crystal; space group; case; theory; remark; result
GaAl3O6; R-3; Mg on Al's site, in the growth that favours it most; ML-r²SCAN with HSE06 band edges; further charges may be stable; energy of defect formation with the Fermi level at the gap centre 0.12 eV
La0.5Bi0.5InO3/Ba0.5Pb0.5HfO3, pseudomorphic on BaZrO3(001); -; -; an ML model of a dielectric-dependent hybrid with spin–orbit coupling; this method failed a lab check; valence-band edge of La0.5Bi0.5InO3 above that of Ba0.5Pb0.5HfO3 0.21 eV
amorphous 34.2Ga2O3-65.8ZnO (mol%); -; -; ML-r²SCAN+rVV10; a learned potential made the glass; modulus of elasticity 98 GPa
amorphous 47.3Al2O3-31.2Lu2O3-21.4MgO (mol%); -; -; ML-r2SCAN meta-GGA; a learned potential made the glass; static dielectric constant 11.0
amorphous 42Nb2O5-42La2O3-16Al2O3 (mol%); -; -; ML-r²SCAN+rVV10; a learned potential made the glass; modulus of elasticity 83 GPa
Nb3Os contact to Si(111), with segregated N; -; -; ML-r²SCAN with HSE06 band edges; this method failed a lab check; n-type barrier height 0.43 eV
RuCr2Zn9(10-14) slab; R-3m, No. 166; -; an ML model of the study of adsorption in HSE06+D4 (starting from r²SCAN's structures); -; energy of adsorption of hydrogen from D4-corrected HSE06 -0.72 eV
Sn3Co4Zn; Im-3m, No. 229; -; ML-r2SCAN meta-GGA; -; formation energy per atom 0.17 eV atom⁻¹
Y(HSO4)3·H2O; P-1, No. 2; -; ML-r2SCAN meta-GGA; -; electron effective mass m* 7.8 m0
La3Al5SiO14; P-42m, No. 111; -; ML-r2SCAN meta-GGA; without LO-TO splitting; maximum zone-center phonon frequency (no LO-TO splitting) 983 cm-1
Ba3AuZn2Ge3; P6_3/mmc, No. 194; -; ML-DFT-LDA; -; estimated Eg 0.00 eV
PrTi4AlFe; Pc, No. 7; -; ML-r2SCAN meta-GGA; -; electron-phonon resistivity at 300 K 146 μΩ cm
amorphous As50Te35S15; -; -; ML-r²SCAN with HSE06's shift; "a learned potential made the glass; this method failed a lab check"; estimated Tauc bandgap Eg 0.84 eV
Sc5Si3 on α-Ga2O3(0001); -; -; ML-r2SCAN meta-GGA; -; interfacial energy per unit area (γ_int) -4.86 J/m²
Zn4AsPSe; Ibca; -; ML-r²SCAN+rVV10; -; Tr(κL)/3 of the isotopically pure material at 300 K (BTE, r2SCAN functional) 1.56 W/m-K
a-Y0.97Al0.03O0.83N0.447; -; -; ML-r²SCAN+rVV10; a learned potential made the glass; modulus of elasticity 105 GPa
Zn2TaN3; Cmc21; -; ML-r2SCAN meta-GGA; -; estimated Eg 2.63 eV
BaNiO2; Cmcm, No. 63; N_O center; ML-r²SCAN with HSE06 band edges; further charges may be stable; transition level ε(0/-) measured from the VBM 1.49 eV
amorphous 37.9P2O5-33.1ZrO2-23.4SiO2-5.5SrO (mol%); -; -; ML-r²SCAN+rVV10; a learned potential made the glass; density 3.12 g/cc
ScHfGe4(001) slab; Amm2, No. 38; -; ML-RPBE; -; ΔE_N (RPBE) -0.16 eV
ZrPd3 contact to AlGaN2(000-1); -; -; ML-r2SCAN meta-GGA; -; interfacial energy per unit area (γ_int) 1.87 J/m²
Mg4Y2O9; P-3c1, No. 165; -; ML-r2SCAN meta-GGA; -; high-frequency relative permittivity 3.53
Zn3Mo2S9; P21/m; neutral Zn vacancy, Zn-rich; ML-r2SCAN meta-GGA; -; defect formation energy 2.78 eV
orthorhombic Ge2ON2(100) contacted by cubic YPt3(111); -; -; ML-r²SCAN+rVV10 with HSE06 band edges; this method failed a lab check; n-type barrier height 2.19 eV